# Machine-learning estimates for real and hypothetical materials

## amorphous SiO2/HfO2 with an oxide layer of 75% Li and 25% Pb
ML-DFT (r2SCAN) results
remark: a learned potential made the glass; this method failed a lab check; the HfO2 is largely crystalline
threshold shift: -0.993 V